Estimated by a model fitted to DFT

a cubic Co(111)/cubic Pt(111) junction was studied in ML-r2SCAN+rVV10, where its work of separation W_sep equals 4.58 J/m².
Within ML-r2SCAN+rVV10, a tetragonal W2B(001)/cubic AgBr(100) junction (remark: this method failed a lab check: work of separation) is found to have a work of separation W_sep of 1.93 J/m².
a cubic Ba3SnO(110)/cubic Li(100) junction was studied in ML-r2SCAN+rVV10, where its work of separation W_sep equals 0.8 J/m².
a cubic YNi2(110)/hexagonal Co(0001) junction was studied in ML-r2SCAN+rVV10, where its work of separation W_sep equals 3.75 J/m².
Pm-3m MgAu(100) on P63/mmc Mg(10-11) was studied in ML-r2SCAN+rVV10, where its work of separation W_sep equals 2.18 J/m².
Within ML-r2SCAN+rVV10, a cubic InAs(110)/orthorhombic BaSiO3(001) junction is found to have a work of separation W_sep of 0.41 J/m².
Within ML-r2SCAN+rVV10, a cubic ScSe(100)/orthorhombic Cs2Se3(010) junction (remark: this method failed a lab check: work of separation) is found to have a work of separation W_sep of 0.57 J/m².
a hexagonal Ti2AlN(0001)/tetragonal Hf3Si2(111) junction was studied in ML-r2SCAN+rVV10, where its work of separation W_sep equals 4.27 J/m².
Within ML-r2SCAN+rVV10, a cubic Co2MnGa(100)/orthorhombic InGaN2(100) [wurtzite (11-20)] junction (remark: this method failed a lab check: work of separation) is found to have a work of separation W_sep of 3.08 J/m².
Within ML-r2SCAN+rVV10, a tetragonal V5Si3(100)/SnSe(010) [Cmcm] junction (remark: this method failed a lab check: work of separation) is found to have a work of separation W_sep of 2.37 J/m².
Within ML-r2SCAN+rVV10, a cubic SiC2N4(110)/trigonal SnSe2(0001) junction is found to have a work of separation W_sep of 0.11 J/m².
Within ML-r2SCAN+rVV10, a cubic Rh(100)/orthorhombic Cu3Al(021) junction is found to have a work of separation W_sep of 4.49 J/m².